Approximate values from a learned model for real and hypothetical materials (not first-principles results)

With ML-BEEF-vdW, on RPBE's structures, we obtain for the (001) surface plane of Cu1 Si1 (P4/nmm) a ΔE_ads of S* (DFT, BEEF-vdW) of -0.88 eV.

With ML-HSE06 hybrid DFT, we obtain for Be3Nb2ZnN6 (Cmc21) a predicted Eg of 2.81 eV.

Calculations on a film of tetragonal Ba2SnO4 (001) on cubic CaO (100) with ML-r²SCAN+rVV10 (remark: this method failed a lab check) yield a work of separation (WoS) of 0.52 J m-2.

Calculations on In3 Sc1 Zn4 (I4/mmm) with ML-r2SCAN meta-GGA yield a predicted Eg of 0.00 eV.

With ML-PBE0, we obtain for F48 K8 Na8 Pb7 Si1 (P312) a predicted Eg of 6.53 eV.

With ML-HSE06+D3, we obtain for Bi2 Ni1 S4 (C2/m) a predicted Eg of 1.77 eV.

With ML-PBEsol+U, we obtain for O16 Tc1 Ti7 (P2_1/m) (remark: without LO-TO splitting) a highest optical phonon frequency at Γ of 836 1/cm.

Calculations on Au12 Ta1 Tl3 (P4/mmm) with ML-r2SCAN meta-GGA yield a predicted Eg of 0.00 eV.

With ML-r²SCAN+rVV10 with HSE06 band edges, we obtain for Re (0001) bonded to quartz-type SiO2 (0001) an Ec − EF at the interface of 2.68 eV.

With ML-r2SCAN meta-GGA, we obtain for Ga2 Mn1 Pd7 (I4/mmm) a predicted Eg of 0.00 eV.

Calculations on neutral V_In in Ga1 In1 Sb2 (P-4m2) (In-rich) with ML-r2SCAN meta-GGA yield a ΔEf of 2.34 eV.

Calculations on the C-type Ho2O3 (100)/hexagonal WSe2 (0001) interface with ML-r²SCAN+rVV10 with HSE06 band edges (remark: 4f levels left out) yield a valence band step from WSe2 to Ho2O3 of -1.38 eV.

Calculations on amorphous Zr0.61Hf0.25Pb0.14O1.86 with ML-r²SCAN+rVV10 (remark: a learned potential made the glass) yield a formation energy relative to the pure elements of -3.45 eV atom⁻¹.

With ML-r²SCAN+rVV10, we obtain for amorphous Sr57La39Si4 oxynitride with 13% N (remark: a learned potential made the glass) a formation energy relative to the pure elements of -2.92 eV atom⁻¹.

With ML-r²SCAN+rVV10 with HSE06 band edges, we obtain for the NiSi2 (111)/ML PdSe2 junction (remark: this method failed a lab check) an Ec − EF at the interface of 0.98 eV.

With ML-r²SCAN+rVV10 with HSE06 band edges, we obtain for R-3m HgIn(10-14) on F-43m GaSb(110) (remark: this method failed a lab check) an Ec − EF at the interface of 0.59 eV.